According to ML-DFT (r2SCAN), Fe1 Ta6 Zn1 (Pm-3, cubic) has a normalized volume derivative of the magnetic moment, (V/M)(dM/dV) of 1.97.